Estimates, from a fitted model

compound | ML-estimated electron effective mass [m₀]
Li2.94K0.06Sb 0.38
Cs2BeBr4 0.38
CsHgSb 0.08
cadmium monochloride 0.49
K2ZnSiO4 0.48
CsLi2Sb 0.33
Ho2Al3As5 0.43
Zr0.8Pb0.2Br2.87 3.3
SnSb4Te6.3S0.7 0.12
gallium(I) chloride 0.38
HfSb4S8 0.46
Tl4SnSe3 0.17
germanium antimonide 0.20
Nb0.268Rh0.402Se2 0.9
cubic Cd1.05Eu0.1In1.7Ti0.15O4 (Fd-3m) 0.25
K2Re2Se5 1.6
P0.96N0.04Br1.06 0.9
TiAg8Te6 0.69
NaYbGe3Se5 1.2